All values below are estimates from a machine-learned model of what the named method would give, not calculations or measurements. Some random noise has been added.

This section concerns substitutional germanium at the interface of silicon(110) with an overlayer of palladium monosilicide (remark: an idealized interface), whose interfacial segregation energy (energy at the preferred interface site, taking the semiconductor interior as zero) in surrogate DFT (r2SCAN) is 0.04 eV.
Surrogate DFT (r2SCAN) dopant segregation energy (best interface site relative to the semiconductor interior, negative if the interface is preferred) for a single chromium interstitial at the interface between PdGa5 and silicon(001) (remark: an idealized interface): about -1.40 eV.
Applied to a single manganese interstitial located at the silicon(111)/scandium monosilicide boundary (remark: an idealized interface), surrogate DFT (r2SCAN) gives the segregation energy (final minus initial energy as the dopant leaves the semiconductor interior for the best interface site) as -1.9 eV.
Evaluating the segregation energy (minimum dopant energy over interface sites minus its energy within the semiconductor) for substitutional arsenic on the Si site placed at the TiRu (relaxed from COD 1537946)-on-silicon(001) interface (remark: an idealized interface) with surrogate DFT (r2SCAN) gives about -0.74 eV.
Surrogate DFT (r2SCAN) interface segregation energy (referenced to the dopant inside the semiconductor, negative if the best interface site attracts it) for the cobalt interstitial at the buried interface of NbAu2 (relaxed from COD 1510446)-covered silicon(001) (remark: an idealized interface): about -1.02 eV.
The value we adopt for the surrogate DFT (r2SCAN) interfacial dopant segregation energy of interstitial silver placed at the vanadium disilicide (CrSi2 type)-on-germanium(110) interface (remark: an idealized interface) is -2.07 eV.
For titanium at an interstitial site at an interface site in the Zr3Au/silicon(110) stack (remark: an idealized interface), the best-site segregation energy at the surrogate DFT (r2SCAN) level of theory is -1.88 eV.
At the surrogate DFT (r2SCAN) level, the segregation energy (dopant energy at the best interface site minus that inside the semiconductor) for substitutional gallium on the Si site at the yttrium antimonide/silicon(111) interface (remark: an idealized interface) is -0.9 eV.
We report the surrogate DFT (r2SCAN) interfacial dopant segregation energy for beryllium on a host lattice site at the interface of SiGe(110) with an overlayer of rhenium (remark: an idealized interface) as -1.35 eV.
